Machine-learning estimates, not calculations

Within estimated r2SCAN+rVV10, R3m InSe(0001) on Pnma Ca2GeO4(100) is found to have an interface separation energy of 0.35 J m-2. Within estimated r2SCAN+rVV10, CsCuO(110) grown on Na2PtO2(001) is found to have an interface separation energy of 0.38 J m-2. Within estimated r2SCAN+rVV10, V3Si(100) grown on NdPO4(010) (remark: this method failed a lab check: work of separation) is found to have an interface separation energy of 1.34 J m-2. WC(11-20) grown on monoclinic MoO2(010) was studied in estimated r2SCAN+rVV10, where its interface separation energy equals 2.55 J m-2. Within estimated r2SCAN+rVV10, Pd3Sn(100) grown on PbClF(001) (remark: this method failed a lab check: work of separation) is found to have an interface separation energy of 0.89 J m-2. Within estimated r2SCAN+rVV10, K3OI(110) grown on triclinic HfZrO4(001) [baddeleyite (001)] is found to have an interface separation energy of 0.4 J m-2. TaO2(101) grown on YCo5(10-10) was studied in estimated r2SCAN+rVV10, where its interface separation energy equals 2.7 J m-2. PtTe(0001) grown on BaNbO3(100) was studied in estimated r2SCAN+rVV10, where its interface separation energy equals 1.19 J m-2. Within estimated r2SCAN+rVV10, Pt3Si(10-1) grown on SrSnO3(001) (remark: this method failed a lab check: work of separation) is found to have an interface separation energy of 1.68 J m-2. Within estimated r2SCAN+rVV10, a Pt(001) coating on monazite-structured LaPO4(010) (remark: this method failed a lab check: a work of adhesion's change between two substrates) is found to have a work of interfacial separation per unit area of 0.76 J m-2. P63/mmc ZrNi3(0001) on Pm-3m ZrRu(111) was studied in estimated r2SCAN+rVV10, where its interface separation energy equals 4.05 J m-2. Pnnm CuSe2(101) on Pm-3m Ti3InN(110) was studied in estimated r2SCAN+rVV10, where its interface separation energy equals 4.25 J m-2. Pnnm CuSe2(101) on Fm-3m ScN(100) was studied in estimated r2SCAN+rVV10 (remark: this method failed a lab check: work of separation), where its interface separation energy equals 0.81 J m-2. Within estimated r2SCAN+rVV10, Na2S5(110) grown on AlGaAs2(100) [zincblende (110)] is found to have an interface separation energy of 0.66 J m-2. Within estimated r2SCAN+rVV10, FeCo(110) grown on Ca2SiO4(100) (remark: this method failed a lab check: work of separation) is found to have an interface separation energy of 0.73 J m-2. TiSi2(001) [Fddd] grown on Te2O5(001) was studied in estimated r2SCAN+rVV10 (remark: this method failed a lab check: work of separation), where its interface separation energy equals 2.03 J m-2. Within estimated r2SCAN+rVV10, TaSi2(0001) grown on In4Sn3O12(001) (remark: this method failed a lab check: work of separation) is found to have an interface separation energy of 2.22 J m-2. Within estimated r2SCAN+rVV10, YSi(111) grown on Y2GeO5(20-1) (remark: this method failed a lab check: work of separation) is found to have an interface separation energy of 1.36 J m-2. a Ga(010) coating on Zr-terminated orthorhombic perovskite-structured SrZrO3(101) was studied in estimated r2SCAN+rVV10 (remark: this method failed a lab check: a work of adhesion's change between two substrates), where its work of interfacial separation per unit area equals 0.81 J m-2. Within estimated r2SCAN+rVV10, Hf2Ge(101) grown on CaCl2(100) (remark: this method failed a lab check: work of separation) is found to have an interface separation energy of 0.65 J m-2. Within estimated r2SCAN+rVV10, a Hf(0001) coating on rock salt-structured VN(110) (remark: this method has passed no lab check, and failed one on pairs that react) is found to have a work of interfacial separation per unit area of 4.9 J m-2. Within estimated r2SCAN+rVV10, NbIr3(100) grown on CuAlSe2(101) (remark: this method failed a lab check: work of separation) is found to have an interface separation energy of 2.37 J m-2. NbAs(001) grown on ScAlO3(100) was studied in estimated r2SCAN+rVV10 (remark: this method failed a lab check: work of separation), where its interface separation energy equals 2.24 J m-2. Within estimated r2SCAN+rVV10, LaCuO3(01-12) grown on As2Te3(001) (remark: this method failed a lab check: work of separation) is found to have an interface separation energy of 1.5 J m-2. Within estimated r2SCAN+rVV10, P4/mmm SrNb4O6(001) on P63mc MoN(10-10) is found to have an interface separation energy of 1.92 J m-2. Within estimated r2SCAN+rVV10, Cr2AlC(0001) grown on IrF3(10-14) (remark: this method failed a lab check: work of separation) is found to have an interface separation energy of 4.21 J m-2. Within estimated r2SCAN+rVV10, KAuO2(010) grown on LaOBr(001) is found to have an interface separation energy of 0.19 J m-2. Within estimated r2SCAN+rVV10, Nb3Au(111) grown on Er(0001) is found to have an interface separation energy of 3.41 J m-2. Within estimated r2SCAN+rVV10, P63/mmc Ti(10-11) on P6/mmm MgB2(0001) is found to have an interface separation energy of 7.99 J m-2. a Sr(001) coating on rhombohedral MoB2-structured MoB2(10−14) was studied in estimated r2SCAN+rVV10 (remark: this method has passed no lab check, and failed one on pairs that react), where its work of interfacial separation per unit area equals 2.17 J m-2. Within estimated r2SCAN+rVV10, Rh(110) grown on VTc(111) is found to have an interface separation energy of 6.06 J m-2. Within estimated r2SCAN+rVV10, Fd-3m YIr2(110) on Pnma LaFeO3(100) (remark: this method failed a lab check: work of separation) is found to have an interface separation energy of 2.41 J m-2.